Approximate values from a learned model for known or invented materials:

With ML-DFT (r2SCAN), we obtain for NaLiNb2Te4 (C2/m) a mean sound velocity v$_m$ of 2.42 km s⁻¹. With ML-DFT (r2SCAN), we obtain for DyPaNi2B8 (Pmc21) a N(E$_F$) of 0.390 per eV per atom.